Surrogate-model predictions

At the ML-estimated HSE06 level, Ca_Zr-Cd_Zr in monoclinic ZrO2 (space group P2_1/c, no. 14) (remark: shallow levels aren't counted) shows a transition level above valence band (-1/-2) of 1.24 eV.
According to ML-predicted HSE06, Be_Si-F_C in zinc-blende SiC (remark: shallow levels aren't counted) has a transition level above valence band (+1/0) of 1.71 eV.